# Approximate values from a learned model for real and hypothetical materials

| compound | space group | functional | highest LO phonon frequency at Γ [cm^-1] |
|---|---|---|---|
| Zn2FeVO6 | No. 1 | ML-r2SCAN+U | 796 |
| MgZnHgSe3 | Pca21 | ML-r2SCAN+rVV10 | 325 |
| YFeGe2O7 | No. 12 | ML-r2SCAN+U+rVV10 | 901 |
| LuF3 | No. 63 | ML-r2SCAN | 530 |
| CaLa2PtO6 | No. 14 | ML-r2SCAN | 647 |
| Cs6Ca3Pu9Ti6O46 | No. 15 | ML-r2SCAN+U | 850 |
| NaCoTaO4 | No. 14 | ML-r2SCAN+U | 843 |
| BaSO3 | No. 11 | ML-r2SCAN | 1034 |
| Sr2CaIn2As4 | C2/m | ML-r2SCAN+rVV10 | 254 |
| MgMoAs2 | No. 194 | ML-r2SCAN | 337 |
| BOF | No. 156 | ML-r2SCAN+rVV10 | 1521 |
| CuMg30BiO32 | P4/mmm | ML-r2SCAN | 694 |